# Neural-network predictions for materials that may not exist (not first-principles results)

When Sr2IrTaS6 (C2/m) is calculated with ML-DFT (r2SCAN), the predicted band gap is 0.8 eV.
When C12H18Cl4N2 (P-1) is calculated with ML-r²SCAN+rVV10, the predicted band gap is 3.5 eV.
We ran ML-DFT (r2SCAN) on MgDy2B2 (P4/mbm) (remark: 4f levels left out) and found that its predicted band gap is 0.0 eV.
When GaCr6Ge (Pm-3) is calculated with ML-DFT (r2SCAN), the predicted band gap is 0.0 eV.
When Sc6TeSe3S2 (C2/m) is calculated with ML-DFT (r2SCAN), the predicted band gap is 0.0 eV.
When V5BiK2O15 (P4/mbm) is calculated with ML-DFT (r2SCAN), the predicted band gap is 2.8 eV.
When Sn3Cd2Sr3 (Cmcm) is calculated with ML-DFT (r2SCAN), the predicted band gap is 0.0 eV.
We ran ML-DFT (r2SCAN) on Cu4Hf3P2 (Pmmm) and found that its predicted band gap is 0.0 eV.